Estimates for ideal, clean interfaces

Within ML-predicted r2SCAN+rVV10, W(110) deposited on CrB-structured VB(111) (remark: this method has passed no lab check, and failed one on pairs that react) is found to have a work of separation (WoS) of 5.46 J/m^2.

Within ML-predicted r2SCAN+rVV10, hexagonal HfB2(10-11) on cubic LiBr(110) (remark: this method failed a lab check: work of separation) is found to have a work of interfacial separation of 0.59 J/m^2.

Sc(0001) deposited on fluorite-structured CdF2(111) was studied in ML-predicted r2SCAN+rVV10 (remark: this method failed a lab check: a work of adhesion's change between two substrates), where its work of separation (WoS) equals 3.75 J/m^2.

rhombohedral PdCoO2(01-15) on wurtzite-derived Mg2PN3(100) was studied in ML-predicted r2SCAN+rVV10 (remark: this method failed a lab check: work of separation), where its work of interfacial separation equals 1.43 J/m^2.

trigonal Ti2O(0001) on trigonal SrZn2As2(10-11) was studied in ML-predicted r2SCAN+rVV10 (remark: this method failed a lab check: work of separation), where its work of interfacial separation equals 1.88 J/m^2.

Within ML-predicted r2SCAN+rVV10, rhombohedral LiPb(10-11) on cubic TiIr3(110) is found to have a work of interfacial separation of 3.09 J/m^2.

Within ML-predicted r2SCAN+rVV10, Fm-3m PbTe(100) on Fm-3m HgF2(111) is found to have a work of interfacial separation of 0.97 J/m^2.

Within ML-predicted r2SCAN+rVV10, tetragonal BaS3(001) on monoclinic HfZrO4(001) [ferroelectric hafnia (100)] is found to have a work of interfacial separation of 0.76 J/m^2.

P63/mmc Mg(10-11) on Pbca HfO2(011) was studied in ML-predicted r2SCAN+rVV10 (remark: this method failed a lab check: work of separation), where its work of interfacial separation equals 1.49 J/m^2.

Pnma Fe3C(010) on P63/mmc MoTe2(0001) was studied in ML-predicted r2SCAN+rVV10 (remark: this method failed a lab check: work of separation), where its work of interfacial separation equals 1.21 J/m^2.

Within ML-predicted r2SCAN+rVV10, Ce(111) deposited on calcium hexaboride-structured YB6(111) (remark: this method has passed no lab check, and failed one on pairs that react) is found to have a work of separation (WoS) of 2.48 J/m^2.

Within ML-predicted r2SCAN+rVV10, P6422 TaSi2(10-10) on P3221 SiO2(10-11) (remark: this method failed a lab check: work of separation) is found to have a work of interfacial separation of 2.77 J/m^2.

tetragonal TiAl3(101) on D8m V5Si3(100) was studied in ML-predicted r2SCAN+rVV10, where its work of interfacial separation equals 3.63 J/m^2.

P6/mmm YCu5(10-10) on F-43m InAs(110) was studied in ML-predicted r2SCAN+rVV10 (remark: this method failed a lab check: work of separation), where its work of interfacial separation equals 1.79 J/m^2.

cubic LaPt2(100) on CsCl-type HoHg(100) was studied in ML-predicted r2SCAN+rVV10, where its work of interfacial separation equals 3.16 J/m^2.

Within ML-predicted r2SCAN+rVV10, TiSi2-type RuAl2(111) on tetragonal ScPO4(110) is found to have a work of interfacial separation of 0.93 J/m^2.

hexagonal Ho(10-10) on cubic ScAl3(100) was studied in ML-predicted r2SCAN+rVV10, where its work of interfacial separation equals 2.67 J/m^2.

Fm-3m Fe3Al(100) on Fd-3m Ge(100) was studied in ML-predicted r2SCAN+rVV10 (remark: this method failed a lab check: work of separation), where its work of interfacial separation equals 3.33 J/m^2.

Pd(001) on Ta2B(101) (CuAl2 structure) was studied in ML-predicted r2SCAN+rVV10 (remark: this method has passed no lab check, and failed one on pairs that react), where its work of separation (WoS) equals 4.95 J/m^2.

Within ML-predicted r2SCAN+rVV10, Cmcm CrB(010) on Pm-3m PrB6(111) is found to have a work of interfacial separation of 3.31 J/m^2.

Within ML-predicted r2SCAN+rVV10, Pt(111) deposited on TiSi2(111) (C49 type) (remark: this method has passed no lab check, and failed one on pairs that react) is found to have a work of separation (WoS) of 4.24 J/m^2.

Within ML-predicted r2SCAN+rVV10, Au(001) deposited on B-type pentoxide-structured Nb2O5(111) (remark: this method failed a lab check: a work of adhesion's change between two substrates) is found to have a work of separation (WoS) of 0.57 J/m^2.

Within ML-predicted r2SCAN+rVV10, cubic ScNiSb(110) on cubic Cs2TeCl6(110) is found to have a work of interfacial separation of 1.45 J/m^2.

Within ML-predicted r2SCAN+rVV10, cubic CaO(100) on tetragonal BiOBr(001) is found to have a work of interfacial separation of 0.3 J/m^2.